Machine-learning estimates, not calculations

When the S-Cu pair (S_Si–Cu_i) in diamond cubic silicon (Fd-3m) is calculated with ML-HSE, the association energy for neutral pair from neutral constituents (positive if bound) is 1.14 eV. We ran surrogate HSE on vanadium (V, which isn't a vacancy) on Si's site next to Zn on C's site in 3C-SiC (F-43m) and found that its association energy for neutral pair from neutral constituents (positive if bound) is 1.84 eV. We ran estimated HSE on Se on O's site next to interstitial Cr in alpha-quartz SiO2 (P3221) and found that its association energy for EF at the CBM (positive if bound) is 0.85 eV. When the As-La pair (AsN–LaGa) in wurtzite gallium(III) nitride (P63mc) is calculated with ML-HSE, the association energy for neutral pair from neutral constituents (positive if bound) is -0.29 eV. When the C-Mo pair (CN–MoB) in cubic boron nitride is calculated with ML-HSE, the association energy for (C_N-Mo_B)⁰ formed from C_N⁻ + Mo_B⁺ (positive if bound) is 1.47 eV. We ran estimated HSE on the As-N pair (AsHf–NO) in baddeleyite-type hafnia and found that its association energy for (As_Hf-N_O)⁶⁺ formed from As_Hf⁺ + N_O⁵⁺ (positive if bound) is -0.01 eV. We ran ML-HSE on the As-Ga pair (AsGe–GaGe) in rutile germania and found that its association energy for EF at the CBM (positive if bound) is 0.2 eV. We ran ML-predicted HSE on the N-Na pair (NS–NaMo) in 2H-molybdenum disulphide (P63/mmc) and found that its association energy for EF at the VBM (positive if bound) is 1.05 eV.